Neural-network predictions for known or invented materials

| Formula | Space group | Method | Result |
|---|---|---|---|
| La6CuZn2 | Fmmm | ML-DFT (r2SCAN) | cohesive energy with SOC 3.54 eV/atom |
| triclinic SrCaTa2O7 | P-1 | ML-r2SCAN shifted to the HSE06 gap | refractive index extrapolated to infinite wavelength 2.01 |